monoclinic Ag9Nb3Se8S4 [P2_1/c], Nb self-interstitial, at the defect's most favorable μ limit by ML-r²SCAN with HSE06 band edges (remark: further charges may be stable) => defect formation energy E^f for a mid-gap Fermi level 4.3 eV
monoclinic Bi8GeSi7O28 [Cm], La incorporated on the Si sublattice, at the defect's most favorable μ limit by ML-r²SCAN with HSE06 band edges (remark: further charges may be stable) => defect formation energy E^f for a mid-gap Fermi level 1.9 eV
tetragonal Al2CuAgTe4 [I-42m], Gd incorporated on the Al sublattice, at the defect's most favorable μ limit by ML-r²SCAN+rVV10 with HSE06 band edges (remark: further charges may be stable) => defect formation energy E^f for a mid-gap Fermi level 1.0 eV
tetragonal TlGaP2 [P-4m2], P vacancy, at the defect's most favorable μ limit by ML-r²SCAN with HSE06 band edges (remark: further charges may be stable) => defect formation energy E^f for a mid-gap Fermi level 1.4 eV
Ba2MgSi2O7 [P-421m], Fe on Si's site, in the growth that favours it most by ML-r²SCAN with HSE06 band edges (remark: further charges may be stable) => defect formation energy E^f for a mid-gap Fermi level 0.7 eV
KNaTe [Pnma], Ba on K's site, in the growth that favours it most by ML-r²SCAN+rVV10 with HSE06 band edges (remark: further charges may be stable) => defect formation energy E^f for a mid-gap Fermi level -0.5 eV
monoclinic HfY2CaTe6 [C2/m], Cl incorporated on the Te sublattice, at the defect's most favorable μ limit by ML-r²SCAN+rVV10 with HSE06 band edges (remark: further charges may be stable) => defect formation energy E^f for a mid-gap Fermi level 0.3 eV
tetragonal PdS [P4_2/m], I incorporated on the S sublattice, at the defect's most favorable μ limit by ML-r²SCAN with HSE06 band edges (remark: further charges may be stable) => defect formation energy E^f for a mid-gap Fermi level 1.1 eV
cubic RuVAs [F-43m], F incorporated on the As sublattice, at the defect's most favorable μ limit by ML-r²SCAN with HSE06 band edges (remark: further charges may be stable) => defect formation energy E^f for a mid-gap Fermi level 4.5 eV
tetragonal Cd2GeSiP4 [I-4], O incorporated on the P sublattice, at the defect's most favorable μ limit by ML-r²SCAN with HSE06 band edges (remark: further charges may be stable) => defect formation energy E^f for a mid-gap Fermi level 2.2 eV
Sr3(AsO4)2 [R-3m], interstitial O, in the growth that favours it most by ML-r²SCAN with HSE06 band edges (remark: further charges may be stable) => defect formation energy E^f for a mid-gap Fermi level 2.6 eV
monoclinic NbMg2N3 [C2/c], Si incorporated on the N sublattice, at the defect's most favorable μ limit by ML-r²SCAN with HSE06 band edges (remark: further charges may be stable) => defect formation energy E^f for a mid-gap Fermi level 4.7 eV
monoclinic ZnCd2Se3 [Cc], As incorporated on the Se sublattice by an ML model of the study of a defect (r²SCAN, against HSE06's band edges, with one trapped carrier's self-interaction removed) (remark: further charges may be stable) => ΔEf of the defect at midgap under optimal growth conditions for its formation 0.9 eV
Ca2Ge3O8 [C2/m], Ge on Ca's site, in the growth that favours it most by ML-r²SCAN with HSE06 band edges (remark: further charges may be stable) => defect formation energy E^f for a mid-gap Fermi level 1.0 eV
tetragonal ordered Mg0.75Cd0.25O [I4/mmm], H at an interstitial site by an ML model of the study of a defect (r²SCAN, against HSE06's band edges, with one trapped carrier's self-interaction removed) (remark: further charges may be stable) => ΔEf of the defect at midgap under optimal growth conditions for its formation 1.4 eV
monoclinic Ga2SiO5 [C2/c], Cl at an interstitial site by an ML model of the study of a defect (r²SCAN, against HSE06's band edges, with one trapped carrier's self-interaction removed) (remark: further charges may be stable) => ΔEf of the defect at midgap under optimal growth conditions for its formation 7.0 eV
orthorhombic ordered CdTe0.75Se0.25 [Pmm2], Li incorporated on the Cd sublattice by an ML model of the study of a defect (r²SCAN+rVV10, against HSE06's band edges) (remark: further charges may be stable) => ΔEf of the defect at midgap under optimal growth conditions for its formation 0.3 eV
triclinic Hf2ON2 [P1], In incorporated on the Hf sublattice, at the defect's most favorable μ limit by ML-r²SCAN with HSE06 band edges (remark: further charges may be stable) => defect formation energy E^f for a mid-gap Fermi level 2.2 eV
orthorhombic SnCa2O4 [Pbam], H at an interstitial site, at the defect's most favorable μ limit by ML-r²SCAN with HSE06 band edges (remark: further charges may be stable) => defect formation energy E^f for a mid-gap Fermi level 0.4 eV
double perovskite NbTmBa2O6, Mg incorporated on the Tm sublattice, at the defect's most favorable μ limit by ML-r²SCAN with HSE06 band edges (remark: further charges may be stable) => defect formation energy E^f for a mid-gap Fermi level -0.5 eV
orthorhombic AuNaBa4O6 [Cmcm], Ba on the Au site, at the defect's most favorable μ limit by ML-r²SCAN with HSE06 band edges (remark: further charges may be stable) => defect formation energy E^f for a mid-gap Fermi level 3.1 eV
cubic ordered Mg0.25Cd0.75S [P-43m], S on the Cd site, at the defect's most favorable μ limit by ML-r²SCAN+rVV10 with HSE06 band edges (remark: further charges may be stable) => defect formation energy E^f for a mid-gap Fermi level 2.3 eV
tetragonal CoMgTe2 [P-4m2], Mg on the Co site, at the defect's most favorable μ limit by ML-r²SCAN with HSE06 band edges (remark: further charges may be stable) => defect formation energy E^f for a mid-gap Fermi level 0.1 eV
tetragonal VLuO4 [I4_1/amd], N incorporated on the O sublattice, at the defect's most favorable μ limit by ML-r²SCAN with HSE06 band edges (remark: further charges may be stable) => defect formation energy E^f for a mid-gap Fermi level 3.0 eV